Compound, Space group, Functional, Estimated energy gap [eV]
FePdVSi, F-43m, ML-r²SCAN, 0.0
C13H12FNO4, P-1, ML-r2SCAN+rVV10, 2.8